Surrogate-model predictions for real and hypothetical materials

Task: estimate the ML-r2SCAN+rVV10 with HSE06 band edges result for zirconium trisulfide monolayer supported on vanadium (110) (remark: this method failed a lab check).
Answer: electron barrier 0.0 eV

Task: estimate the ML-HSE06 result for cubic W2Zn3Ca3O12 in Ia-3d.
Answer: electronic permittivity 4.0

Task: estimate the ML-r²SCAN result for AcPt2Al in P6mm.
Answer: bulk modulus 108 GPa

Task: estimate the ML-r2SCAN with HSE06 band edges result for an IrGa/aluminum antimonide (001) stack (remark: this method failed a lab check).
Answer: electron barrier 1.0 eV

Task: estimate the ML-r2SCAN with HSE06 band edges result for interstitial Li (Li_i) in monoclinic Y2Si2O7 in P21/c (optimal growth conditions for forming the defect) (remark: further charges may be stable).
Answer: formation energy with Fermi level in mid gap -0.1 eV

Task: estimate the ML-r2SCAN+rVV10 result for La8SbP3Se4 in R-3m.
Answer: predicted band gap 0.0 eV

Q: What does ML-r2SCAN, quasi-harmonic to first order give for orthorhombic Hf5Mn2Ge3PdC2 in Cmce?
A: The mean linear thermal expansion at 300 K by r2SCAN is 8 10⁻⁶/K.

Q: What does ML-r²SCAN give for monoclinic C22H17P in P21?
A: The predicted band gap is 3.1 eV.

Task: estimate the ML-r²SCAN result for tetragonal IrLaSbO in P4/nmm.
Answer: predicted band gap 0.0 eV

Task: estimate the ML-r²SCAN result for rhombohedral Y2Ca2TeSe3 in R-3m.
Answer: bulk modulus 62 GPa

Task: estimate the ML-r2SCAN+U+rVV10 result for trigonal CrHgKCl6 in P-31c.
Answer: hole mass 12 m_e

Task: estimate the ML-r²SCAN result for GaMo on amorphous HfO2 with 7 O/nm² between them (remark: a learned potential made the glass).
Answer: unrelaxed work of separation 2.6 J/m²

Task: estimate the ML-HSE06 result for monoclinic CoY2Li3Te6 in C2/m.
Answer: predicted band gap 0.8 eV

Q: What does ML-HSE06 + spin-orbit coupling give for Hg0.5625Zn0.4375S0.5Se0.5/In0.5625Ga0.4375As on GaAs(110) (remark: this method failed a lab check)?
A: The hole barrier from the first layer into the second is -0.8 eV.

Q: What does ML-r²SCAN give for monoclinic NbHfZn7O4N5 in Cc?
A: The formation energy is -1.2 eV per atom.

Task: estimate the ML-HSE06 + spin-orbit coupling result for the ZnCdSe (56.25% Zn)/In0.0625Ga0.9375As0.3125Sb0.6875 heterojunction grown on GaSb(001) (remark: this method failed a lab check).
Answer: electron barrier from the first layer into the second 0.1 eV